Task: estimate the ML-r2SCAN+rVV10 result for tetragonal BaLaCu₂Se₅ [P4/mmm].
Answer: Poisson's ratio (μ) 0.32

Q: What does ML-r2SCAN give for monoclinic Nb₂CoP [P2₁/m]?
A: The Poisson's ratio (μ) is 0.27.

Task: estimate the ML-r2SCAN+U result for rhombohedral Ca₂AlMoO₆ [R3c].
Answer: Poisson's ratio (μ) 0.29

Task: estimate the ML-r2SCAN+U result for rhombohedral CuMnF₆ [R3̄].
Answer: Poisson's ratio (μ) 0.16

Task: estimate the ML-r2SCAN result for Ag3Ir2Zn2 [Immm].
Answer: Poisson's ratio (μ) 0.36

Q: What does ML-r2SCAN give for tetragonal NiCu₂Zn₅ [I4/mmm]?
A: The Poisson's ratio (μ) is 0.36.

Q: What does ML-r2SCAN+U give for tetragonal TeHfSiSe₆ [P4₂nm]?
A: The Poisson's ratio (μ) is 0.27.

Q: What does ML-r2SCAN give for tetragonal Sr₂Ir₄AgGe₃ [P4̄m2]?
A: The Poisson's ratio (μ) is 0.34.

Q: What does ML-r2SCAN+rVV10 give for orthorhombic Ba₂ScInSe₅ [Cmc2₁]?
A: The Poisson's ratio (μ) is 0.27.

Task: estimate the ML-r2SCAN+rVV10 result for rhombohedral Ba₈Ga₃Ni [R3̄m].
Answer: Poisson's ratio (μ) 0.28

Q: What does ML-r2SCAN give for orthorhombic LaMgSi₂ [Cmcm]?
A: The Poisson's ratio (μ) is 0.21.

Task: estimate the ML-r2SCAN result for cubic NbCoIn [F4̄3m].
Answer: Poisson's ratio (μ) 0.32

Q: What does ML-r2SCAN give for tetragonal In₃GaSi₂Ge₂ [P4/mmm]?
A: The Poisson's ratio (μ) is 0.35.

Task: estimate the ML-r2SCAN result for orthorhombic Be₂AlPN₄ [Pmn2₁].
Answer: Poisson's ratio (μ) 0.20

Task: estimate the ML-r2SCAN result for KCo2N2 [I4/mcm].
Answer: Poisson's ratio (μ) 0.30

Task: estimate the ML-r2SCAN result for NiAuSe [F-43m].
Answer: Poisson's ratio (μ) 0.43

Q: What does ML-r2SCAN give for Ba3Bi4O12 [Im-3m]?
A: The Poisson's ratio (μ) is 0.25.

Task: estimate the ML-r2SCAN result for monoclinic Fr₃CsRb₈Sc₄F₂₄ [P2₁].
Answer: Poisson's ratio (μ) 0.31

Task: estimate the ML-r2SCAN result for hexagonal BaCaPt₂Sn₄ [P6̄].
Answer: Poisson's ratio (μ) 0.33

Task: estimate the ML-r2SCAN result for Cd4Ti5Si4O22 [C2/m].
Answer: Poisson's ratio (μ) 0.32

Task: estimate the ML-r2SCAN result for monoclinic Sc₂Ta₂C₃ [C2/m].
Answer: Poisson's ratio (μ) 0.21

Task: estimate the ML-r2SCAN result for tetragonal K₂Ni₄CuAs₃ [P4̄m2].
Answer: Poisson's ratio (μ) 0.31

Task: estimate the ML-r2SCAN+U+rVV10 result for trigonal CrV₂O₈ [P3̄].
Answer: Poisson's ratio (μ) 0.19

Task: estimate the ML-r2SCAN result for tetragonal Co₂TiAl₉ [P4/mmm].
Answer: Poisson's ratio (μ) 0.23